Predictions of a model fitted to DFT for real and hypothetical materials (not calculations)

We ran ML-HSE06 on La3Si11B2H9O25 [R3m, no. 160] and found that its ε_inf is 2.57.
When Ag2CaSiS4 [I-42m, no. 121] is calculated with ML-r2SCAN, the ε_inf is 5.58.
We ran ML-r2SCAN on BaMgS2 [I4_1/amd, no. 141] and found that its ε_∞ (r2SCAN) is 4.80.
We ran ML-r2SCAN on Mg5Nb4O15 [P1, no. 1] and found that its ε_inf is 4.37.
When TiGeO4 [F-43m, no. 216] is calculated with ML-r2SCAN, the ε_∞ (r2SCAN) is 2.54.
When BaSm5Bi3Si9ON20 [P1, no. 1] is calculated with ML-r2SCAN, the ε_∞ (r2SCAN) is 6.03.
When Ho2O2S [P-3m1, no. 164] is calculated with ML-r2SCAN, the ε_inf is 4.72.
We ran ML-HSE06, on the structure from r²SCAN+U on CuMnO2 [Immm, no. 71] and found that its ε_inf is 5.93.
When AgGeF5 [C2/c] is calculated with ML-r²SCAN and HSE06, the ε_inf is 2.16.
When Li3CoH5 [I4/mcm] is calculated with ML-r²SCAN and HSE06, the ε_inf is 4.18.
We ran ML-HSE06 on KNa3V4O12 [P21/m] and found that its ε_inf is 3.11.
When BiZnAlS4 [P4/nnc] is calculated with ML-r²SCAN and r²SCAN+rVV10, the ε_inf is 6.95.